Learned estimates of DFT results for possibly hypothetical materials (not calculations):

Calculations on Ta4FeSi in P4/mcc with ML-r2SCAN, quasi-harmonic to first order yield an αV/3 at 300 K (r2SCAN) of 6.1 ppm/°C. With ML-r2SCAN, we obtain for SrCa2F6 in Pbam a mean linear CTE at 300 K of 18.6 ppm/°C. With ML-r2SCAN, quasi-harmonic to first order, we obtain for ScCu in P4/nmm an αV/3 at 300 K (r2SCAN) of 12.9 ppm/°C. Calculations on Zn4TeSe3 in P-43m with ML-r2SCAN+rVV10 yield a mean linear CTE at 300 K of 7.6 ppm/°C. Calculations on La4Zr3O12 in R-3 with ML-r2SCAN, quasi-harmonic to first order yield an αV/3 at 300 K (r2SCAN) of 9.3 ppm/°C. Calculations on Ca6Tb2Fe12B8O39 in Cmc2_1 with ML-r2SCAN yield a mean linear CTE at 300 K of 6.9 ppm/°C. With ML-r2SCAN+rVV10, quasi-harmonic to first order, we obtain for Ba3Ge19Mo2 in C2/m an αV/3 at 300 K (r2SCAN) of 10.2 ppm/°C. Calculations on Fe3Al2Si4 in Cmcm with ML-r2SCAN yield a mean linear CTE at 300 K of 8.5 ppm/°C. With ML-r2SCAN, we obtain for Cu3Ag3Ir2 in C2/m a mean linear CTE at 300 K of 14.1 ppm/°C. Calculations on Ti2MgN in Pmmn with ML-r2SCAN, quasi-harmonic to first order yield an αV/3 at 300 K (r2SCAN) of 8.6 ppm/°C. With ML-r2SCAN, quasi-harmonic to first order, we obtain for Hg4SiO4 in P-42_1c an αV/3 at 300 K (r2SCAN) of 10.5 ppm/°C. With ML-r2SCAN, we obtain for zinc tin nitride (ZnSnN2) in Pna2_1 a mean linear CTE at 300 K of 4.7 ppm/°C. With ML-r2SCAN, quasi-harmonic to first order, we obtain for Sr2Ca17 in R-3m an αV/3 at 300 K (r2SCAN) of 19.4 ppm/°C. Calculations on Mg8Sc7FeN8 in R-3m with ML-r2SCAN, quasi-harmonic to first order yield an αV/3 at 300 K (r2SCAN) of 10.3 ppm/°C. Calculations on C4H12N2O8SeU in C2/m with ML-r2SCAN yield a mean linear CTE at 300 K of 20.0 ppm/°C. With ML-r2SCAN, we obtain for TaCoB in Pmmn a mean linear CTE at 300 K of 6.0 ppm/°C.